Values estimated by a neural network for known or invented materials.

orthorhombic AuSn4 (010)/tetragonal ZrO2 (100)
functional: ML-r2SCAN+rVV10 with HSE06 band edges
remark: this method failed a lab check
n-SBH: 1.72 eV

cubic Fe (110)/cubic BaTe (100)
functional: ML-r2SCAN+rVV10 with HSE06 band edges
remark: this method failed a lab check
n-SBH: 0.19 eV

tetragonal CuAl2 (110)/hexagonal ZnO (0001)B, coincidence cell 2
functional: ML-r2SCAN+rVV10 with HSE06 band edges
remark: this method failed a lab check
n-SBH: -0.10 eV

face-centered cubic Ag (111)/trigonal CaMg2Bi2 (0001), coincidence cell 2
functional: ML-r2SCAN+rVV10 with HSE06 band edges
remark: this method failed a lab check
n-SBH: 0.61 eV